Properties predicted by machine learning for materials that may not exist (not calculations):

We ran ML-DFT (r2SCAN) on the Ga_Zn–Zn_Ga double antisite in ZnRhGaO₄ (space group Cmcm) (charge: 0) and found that its formation energy of a pair of neighbouring anti-site defects is 0.54 eV.